Learned estimates of DFT results for known or invented materials (not first-principles results):

1. SnAgLaSe3 in P21/m: ML-r²SCAN+SOC k-linear spin-splitting coefficient of the valence band 0.000 eV Å
2. Ba(H2SO4)2(HSO4)2 in P-1: ML-r²SCAN+SOC k-linear spin-splitting coefficient of the valence band 0.000 eV Å
3. Se8H10O8P2U in P21/c: ML-r²SCAN+SOC k-linear spin-splitting coefficient of the valence band 0.000 eV Å
4. SnSi3Te4 in R3m: ML-r²SCAN+SOC k-linear spin-splitting coefficient of the valence band 0.721 eV Å
5. C30H38S12 in P-1: ML-r²SCAN+SOC k-linear spin-splitting coefficient of the valence band 0.000 eV Å
6. TaBiCaO5 in Pbca: ML-r²SCAN+SOC k-linear spin-splitting coefficient of the valence band 0.000 eV Å
7. Bi2AcCa7KS12 in Cm: ML-r²SCAN+SOC k-linear spin-splitting coefficient of the valence band 0.119 eV Å
8. NbSc2K3Fr2Te8 in P-1: ML-r²SCAN+SOC k-linear spin-splitting coefficient of the valence band 0.000 eV Å
9. CrRbGeSe3 in P21/m: ML-r²SCAN+SOC k-linear spin-splitting coefficient of the valence band 0.000 eV Å
10. NpPbLiO5 in C2/c: ML-r²SCAN+SOC k-linear spin-splitting coefficient of the valence band 0.000 eV Å
11. AgLaSrTe3 in P21/m: ML-r²SCAN+SOC k-linear spin-splitting coefficient of the valence band 0.000 eV Å
12. BiGaTa2O8 in P-1: ML-r²SCAN+SOC k-linear spin-splitting coefficient of the valence band 0.000 eV Å
13. K2MoTe4O12 in C2/c: ML-r²SCAN+SOC k-linear spin-splitting coefficient of the valence band 0.000 eV Å
14. C16H14Br2N2O2 in P21/c: ML-r²SCAN+SOC k-linear spin-splitting coefficient of the valence band 0.000 eV Å
15. CdTiO(NiO3) in Pnma: ML-r²SCAN+SOC k-linear spin-splitting coefficient of the valence band 0.000 eV Å
16. K5(O2)Br3 in P4/mmm: ML-r²SCAN+SOC k-linear spin-splitting coefficient of the valence band 0.000 eV Å
17. K2ZnS2O8 in R-3m: ML-r²SCAN+SOC k-linear spin-splitting coefficient of the valence band 0.000 eV Å
18. Cs3TlMg2F8 in P-3m1: ML-r²SCAN+SOC k-linear spin-splitting coefficient of the valence band 0.000 eV Å
19. Au4H10CaN8Se6 in P-1: ML-r²SCAN+SOC k-linear spin-splitting coefficient of the valence band 0.000 eV Å
20. TaY3SmLi15O16 in P212121: ML-r²SCAN+SOC k-linear spin-splitting coefficient of the valence band 0.071 eV Å
21. Sn3WP6O24 in P1: ML-r²SCAN+SOC k-linear spin-splitting coefficient of the valence band 0.076 eV Å
22. ordered MgSnAs1.5P0.5 in C2: ML-r²SCAN+SOC k-linear spin-splitting coefficient of the valence band 0.180 eV Å
23. cesium strontium chloride in Pm-3m: ML-r²SCAN+SOC k-linear spin-splitting coefficient of the valence band 0.000 eV Å
24. AgScSrSe2Te in Cmcm: ML-r²SCAN+SOC k-linear spin-splitting coefficient of the valence band 0.000 eV Å